These calculated values have been blurred a little, so none is exact

At the approximate r2SCAN level, interstitial W [+2] in litharge-type SnO (unpaired electrons: 2) (remark: The search reached its limit of time before it had tried every likely hop, so a lower path is likelier than usual; r2SCAN's barrier changed by +0.36 eV from the smaller supercell to the larger, so it may not be converged in the cell's size; If the spin changes on the way, to 0 unpaired electrons, the barrier in r2SCAN could be as low as 2.15 eV; If the spin changes on the way, to 0 unpaired electrons, the barrier in HSE06 could be as low as 2.08 eV) shows a migration enthalpy (within the (0 0 1) plane) of 2.32 eV.

At the approximate r2SCAN level, substitutional Mn on the Ni sublattice diffusing with a Ni vacancy in fluorite-type NiSi2 (remark: The final single points moved r2SCAN's barrier by +0.35 eV, so it depends on the k-points, or on which electronic state a run finds; In r2SCAN the search met a form with two or more host atoms on other elements' sites, 1.5 eV under the path's top; The r2SCAN search in 96 sites also met a path whose top is at only about 3.0 eV) shows a kinetic barrier to long-range diffusion (in all three dimensions) of 4.19 eV.

At the approximate HSE06 level, B on interstitial sites, q = +3 in HfZrO4 in Pc (ordered ferroelectric) shows a migration energy (along [1 0 0]) of 0.65 eV.

At the approximate r2SCAN level, Co-site In with an adjacent Co vacancy in Co in P63/mmc (hcp) shows a migration enthalpy (in all three dimensions) of 0.93 eV.

According to approximate r2SCAN, interstitial bromine diffusion in TiO2 in P42/mnm (rutile, charge -1) (remark: In r2SCAN another form that isn't compact lies up to 0.2 eV below the one that the barrier counts from; The lowest form's or the saddle's largest moves, in the smaller cell and then in HSE06, add up to over 0.8 Å, so HSE06's value is less sure) has a diffusion barrier (in all three dimensions) of 1.43 eV.

At the approximate HSE06 level, migration of interstitial manganese in YOF in R-3m (rhombohedral, charge +3, unpaired electrons: 4) (remark: r2SCAN's barrier changed by +0.32 eV from the smaller supercell to the larger, so it may not be converged in the cell's size; In r2SCAN a form with the displaced host atom further from the guest, or the host further rearranged, lies up to 0.4 eV below the lowest compact form; In r2SCAN the search met a form with two or more host atoms on other elements' sites, 2.9 eV under the path's top; The r2SCAN search in 96 sites also met a path whose top is at only about 2.0 eV; The lowest form's or the saddle's largest moves, in the smaller cell and then in HSE06, add up to over 0.8 Å, so HSE06's value is less sure) shows a migration barrier (within the (0 0 1) plane) of 2.23 eV.

According to approximate HSE06, Ga in interstitial configuration carrying total charge +1 in zinc-blende AlAs has a long-range migration barrier (in all three dimensions) of 1.49 eV.

According to approximate r2SCAN, interstitial Cr [+2] in SrTiO3 in I4/mcm (tetragonal, unpaired electrons: 4) (remark: The search reached its limit of time before it had tried every likely hop, so a lower path is likelier than usual; The lowest form's or the saddle's largest moves, in the smaller cell and then in HSE06, add up to over 0.8 Å, so HSE06's value is less sure) has a diffusion barrier (in all three dimensions) of 1.5 eV.